Estimates, from a fitted model

For each compound: ML-estimated formation energy [eV/atom]; ML-estimated Debye temperature Θ_D [K]; ML-estimated thermal conductivity λ [W/(m K)]; ML-estimated volume per atom [Å³ per atom]
Co6Ag6O11 -0.95 373 9.5 11.03
Y$_{4}$Co -0.15 225 1.27 27.5
TiW$_{3}$O$_{8}$ (Ia$\bar{3}$, No. 206) -2.33 456 5.0 10.86
NaH$_{2}$NO$_{3}$ -0.90 321 1.40 11.27
Sb$_{2}$S$_{0.6}$Se$_{2.4}$ -0.26 181 0.88 26.5
Ni$_{3}$O$_{2}$ -0.86 460 29.5 9.81
Ga$_{2}$GeO$_{5}$ -2.16 524 6.3 11.76
EuPbI$_{2}$Br$_{2}$ -1.45 121 0.489 36.2
VSiB$_{4}$C -0.29 955 28.3 8.54
In0.8Ni3Ge0.2 -0.16 341 13.1 12.61
Re5Br3 -0.10 195 10.1 20.1
Dy$_{2}$Ce$_{2}$O$_{7}$ -3.85 422 5.6 13.92
GdV$_{3}$ (R$\bar{3}$m, No. 166) 0.01 253 8.6 17.67
I$_{4}$K$_{2}$Pt -1.06 114 0.72 41.5
Br$_{3}$F$_{2}$Sb (I4, No. 79) -1.18 126 1.08 28.8
TeCu$_{11}$Se$_{6}$Au$_{3}$ -0.16 186 0.59 17.81